Surrogate-model predictions

ML-predicted r²SCAN+rVV10 run on tetragonal Hf3Te2 (001) on a tetragonal Ta2Ni (110) substrate finished: work of separation = 1.9 J/m²
ML-predicted r²SCAN+rVV10 run on P4/nmm LaOCl(001) on Pm-3m ScF3(100) finished: work of separation = 0.6 J/m²
ML-predicted r²SCAN+rVV10 run on cubic FeNi3 (100) on a tetragonal Ta4N5 (001) substrate finished: work of separation = 2.9 J/m²
ML-predicted r²SCAN+rVV10 run on MAX-phase Ti2AlN (0001) on a tetragonal BaNb4O6 (001) substrate finished: work of separation = 2.5 J/m²
ML-predicted r²SCAN+rVV10 run on cubic Laves phase YPt2 (110) on a HfO2 (010) [Pbca] substrate (remark: this method failed a lab check: work of separation) finished: work of separation = 2.1 J/m²
ML-predicted r²SCAN+rVV10 run on orthorhombic HfSi (210) on a FeB-type ZrGe (010) substrate finished: work of separation = 2.7 J/m²
ML-predicted r²SCAN+rVV10 run on cubic RuAl (111) on a pyrite-type PdAs2 (111) substrate finished: work of separation = 4.3 J/m²
ML-predicted r²SCAN+rVV10 run on hexagonal Pd2Ge (11-21) on a fcc Au (111) substrate finished: work of separation = 2.4 J/m²